# ML estimates (not first-principles results)

| Crystal | Theory | Valence offset (film less substrate) [eV] |
|---|---|---|
| tetragonal AlInP<sub>2</sub>(100) [zincblende (110)] on top of tetragonal BST50(100) [perovskite (110)] | ML-r2SCAN+rVV10 with HSE06 band edges | 3.02 |
| tetragonal AlGaAs<sub>2</sub>(001) [zincblende (100)] on top of cubic lead sulfide (100), lattice match 2 | ML-r2SCAN+rVV10 with HSE06 band edges | 0.10 |
| tetragonal Cu<sub>2</sub>ZnSiTe<sub>4</sub>(110) on top of tetragonal lead titanate (100) | ML-r2SCAN+rVV10 with HSE06 band edges | 1.65 |
| P42/mnm GeO2(110) on I-42d CuInTe2(110), fit 2 | ML-r2SCAN+rVV10 with HSE06 band edges | -3.18 |